Estimated by a model fitted to DFT

P41212 Ti5Si4(001) on I4/mmm Ca4Sb2O(001); ML-estimated r2SCAN+rVV10 (remark: this method failed a lab check: work of separation); ideal work of separation: 1.58 J m⁻²
RbI(100) [Fm-3m]/Ag2O3(010) [Fdd2]; ML-estimated r2SCAN+rVV10; ideal work of separation: 0.72 J m⁻²
RuAl(100) [Pm-3m]/WB(001) [I41/amd]; ML-estimated r2SCAN+rVV10; ideal work of separation: 5.94 J m⁻²
Fd-3m HfW2(110) on P63/mcm Ti5Si3(10-10); ML-estimated r2SCAN+rVV10; ideal work of separation: 5.34 J m⁻²